Calculated results with some random noise added

approximate HSE06 gives N substituting for O next to Si substituting for Zn in wurtzite ZnO (remark: the host may rearrange around N_O(+3)) a binding energy (positive if they attract) (Fermi level at the valence band's top) of -0.88 eV.
approximate HSE06 gives S occupying one C site immediately neighbouring a vacancy left by a missing C atom in cubic diamond (C) a charge-conserving binding energy for S_C(+1) + v_C(-1) → S_C–v_C(0) of 9.23 eV.
approximate HSE06 predicts that the nearest-neighbour pair of a single P atom replacing Si and the P-on-Si substitution in α-quartz SiO2 (P3221) has a stabilization energy of the pair in P_Si(+1) + P_Si(+1) → P_Si–P_Si(+2) of -1.37 eV.
approximate HSE06 gives C on the S sublattice as a nearest neighbour of Nb on the W sublattice in 2H-WS2 (P63/mmc) a neutral complex dissociation energy of -0.69 eV.
approximate HSE06 predicts that a nearest-neighbor pair of a vacant Ga site and Li replacing a Zn atom in crystalline InGaZnO4, with Ga and Zn ordered in rows (remark: Li_Zn–v_Ga(-3) can rearrange into a lower defect; Li_Zn–v_Ga can rearrange into a lower defect; v_Ga(-2) can rearrange into a lower defect; v_Ga can rearrange into a lower defect) has a fixed-charge binding energy for Li_Zn(-1) + v_Ga(-2) → Li_Zn–v_Ga(-3) of -0.53 eV.
approximate HSE06 gives the F_S-Nb_Mo complex in 2H-MoS2 (P63/mmc) a charge-neutral pair binding energy of 1.83 eV.
approximate HSE06 predicts that N occupying one O site directly beside the N-on-O substitution in ZrSiO4 (I41/amd) (remark: N_O–N_O(+4) may not be converged; the host may rearrange around N_O–N_O(+4); N_O(+5) can rearrange into a lower defect; N_O(+5) may not be converged; the host may rearrange around N_O(+5)) has an equilibrium binding energy at the valence band's top of -2.55 eV.
approximate HSE06 gives a single O atom replacing N directly beside a vacancy on the B sublattice in hexagonal BN (remark: v_B can rearrange into a lower defect) a binding energy associated with O_N(+1) + v_B(-2) → O_N–v_B(-1) of 4.95 eV.